{"formula": "GaAsP (P content 12.5%)/HgCdS (Hg content 6.25%) on a (001) Si0.25Ge0.75 substrate", "xc": "ML-HSE06+SOC", "remark": "this method failed a lab check", "band offset VBM(GaAs0.875P0.125) − VBM(Hg0.0625Cd0.9375S) [eV]": 1.2}
{"formula": "(10-10)-oriented Ta5Si3P surface", "sg": "P6_3/mcm, hexagonal", "xc": "ML-GGA-PBEsol", "WF [eV]": 4.8}
{"formula": "Cu(100)/PbI2 monolayer contact", "xc": "ML-r²SCAN+rVV10 with HSE06 band edges", "remark": "this method failed a lab check", "ΦBn [eV]": -0.2}
{"formula": "Rb4Mn4GeBr6F16", "sg": "P2/c, monoclinic", "xc": "ML-HSE06 hybrid DFT", "high-frequency relative permittivity": 2.9}